Values estimated by a neural network for possibly hypothetical materials (not calculations):

SnBeTl2S4(110) slab (I-42m, tetragonal)
functional: ML-r2SCAN
specific surface energy: 0.16 J/m²

Hf3B2(001) slab (P4/mbm, tetragonal)
functional: ML-RPBE
RPBE adsorption energy of CO: -3.42 eV

RuCaO5 (P21/c, monoclinic)
functional: ML-r2SCAN
formation enthalpy: -1.42 eV per atom

melt-quenched amorphous Ge0.13Si0.21Sb0.05S0.61
functional: ML-r²SCAN+D3
remark: a learned potential made the glass
estimated energy gap excluding band tails: 2.37 eV

TaLiCrO6(100) slab (P42nm, tetragonal), from the bulk band edges
functional: ML-HSE06
ionization energy: 8.64 eV

PtNi2Fe2Mn (Cm, monoclinic)
functional: ML-r2SCAN
plasma frequency: 4.74 eV

Fe(110)/scheelite-structured HfGeO4(001)
functional: ML-r²SCAN+rVV10
remark: this method failed a lab check
interfacial work of separation: 1.80 J/m²

MgCu2SiBSe3 (P-1, triclinic), B vacancy
functional: ML-DD-RSH-CAM
remark: further charges may be stable
donor level (0/+1) above Ev: 0.52 eV

melt-quenched amorphous Ta0.71B0.16Hf0.13O2.275
functional: ML-r²SCAN+rVV10
remark: a learned potential made the glass
mass density (ρ): 7.07 g cm⁻³

Ag4Cr2Ti5N2O22 (P-1, triclinic)
functional: ML-r²SCAN+U
B0: 80 GPa

SnZnO(001) slab (P1, triclinic)
functional: ML-r²SCAN+rVV10
specific surface energy: 0.44 J/m²

BaSnO3(100) (Pm-3m) on a Bi2Te2Se(0001) (R-3m) substrate
functional: ML-r²SCAN+rVV10 with HSE06 band edges
valence band lineup (film measured from the substrate): -1.08 eV

melt-quenched amorphous Ga0.05Sb0.23Se0.72
functional: an ML model of a learned potential
mass density (ρ): 4.96 g cm⁻³

Au3Ag3Ge10P12 (C2, monoclinic), at 300 K
functional: ML-r²SCAN+rVV10
kL (no isotope scattering): 0.54 W/(m·K)

Ir(001)/andalusite-structured Al2SiO5(101)
functional: ML-r²SCAN+rVV10 with HSE06 band edges
Schottky barrier Φn: 3.41 eV

interface of GaP0.5Sb0.5 with AlP, pseudomorphic on In0.0625Al0.9375P(001)
functional: ML-HSE06+SOC
remark: this method failed a lab check
conduction band lineup (second layer measured from the first layer): -0.34 eV

V4Cu4TmCa2 (Immm, orthorhombic)
functional: ML-r2SCAN
modulus of rigidity (G): 34.8 GPa

AgCaO2(221) slab (Cmme, orthorhombic)
functional: ML-r2SCAN
work function: 4.56 eV

C12H14F2Br2O8 (Cm, monoclinic)
functional: ML-r²SCAN+rVV10
CBM effective mass: 7.4 m₀

ZnRaP2O7 (P21/c, monoclinic)
functional: ML-r2SCAN
CBM effective mass: 0.48 m₀

H18C24SN6O5 (P63/mmc, hexagonal), neutral O vacancy, O-rich
functional: ML-r2SCAN
formation energy: 2.01 eV

Ni2ScB2 (I4/mmm, tetragonal)
functional: ML-r2SCAN
B0: 205 GPa

ZrAg2Tl2S4 (C2/m, monoclinic)
functional: ML-r2SCAN
B0: 40.4 GPa

Ga3Ag6Bi2B3As2O20 (P-1)
functional: ML-HSE06
ε∞: 4.05